Estimates, from a fitted model

# ML-estimated band gap [eV]; ML-estimated bulk modulus B [GPa]; ML-estimated total thermal conductivity [W/m·K]; ML-estimated highest zone-center phonon frequency [THz]; ML-estimated melting temperature [kelvins]
Eu0.75Zn0.25CdGeS4 (Ama2): 2.5 46.4 1.2 12.3 1236
Cu0.5GePb1.75Te3.9P0.1: 0.41 32.5 0.53 7.13 867
Sr3SeO1.92Te0.08 (P-3m1): 3.6 66 3.3 11.2 2076
TiRbCs2F6: 3.0 31.5 0.77 15.1 1071
CsPr2Li0.8Ag2.2Te5: 1.3 28.4 0.52 6.52 1252
Cs0.3K1.7Te: 2.6 13.7 1.2 3.59 1086
MgAg2SnS4: 2.2 51 0.9 11.1 1198
Rb3TbSe4: 1.8 22.6 1.0 6.34 1214
NaIn0.93Fe0.07O2: 3.1 109 4.8 15.9 1761
InKAs2O7: 4.1 55 2.8 29.8 1354
FeBr1.98Cl0.02: 4.0 21.4 2.0 7.58 878
Cd6Cl6Cs: 3.1 22.8 0.52 7.67 701
CeYb0.95Fe0.05O3: 3.4 142 3.0 17.5 2434
In0.98Ga0.02N: 0.9 131 55 17.8 1636
SnSb2Te3.9S0.1: 0.36 31.9 0.65 5.20 827
Nb2ScNO5: 2.5 197 3.1 26.3 1908
Rb3Te3Ga: 2.3 13.9 0.65 6.06 927
SrLu2Se4: 2.3 60 1.8 6.05 1848
TbAl3S6: 2.9 60 1.4 14.6 1448
CuI2: 1.5 17.6 1.5 5.50 649
Cs4Ge2Te5: 1.6 13.1 0.55 7.04 919
Co4Nd2Ca2O11: 0.9 154 3.6 20.4 1796
Sb2H4O7: 4.1 60 4.0 79.8 834
PrK2O3: 3.6 55 2.2 15.6 1472
SmLiSe2: 2.5 42.2 1.9 7.13 1648
Cd0.07In0.9Te0.1As0.93: 0.54 57 4.2 6.88 1099
InLi2RbS4: 2.9 27.8 1.5 13.4 1034
Dy6Co(SnS7)2 (P63): 1.5 68 1.0 11.5 1522
Br0.2Cl0.8: 2.8 6.9 1.1 14.4 195
Cu2HgP4S11: 1.9 25.2 1.3 17.4 780
Ba2HgO5: 2.6 67 1.3 23.1 1265
Na2BaSiS4: 4.2 35.1 1.3 16.2 1338